Estimated by a model fitted to DFT

Within surrogate HSE06, Lu substituting for Hf as a nearest neighbour of the O_i defect in monoclinic HfO2 (P21/c) (remark: shallow levels aren't counted) is found to have an energy of the -1/-3 transition above the valence band top of 2.7 eV.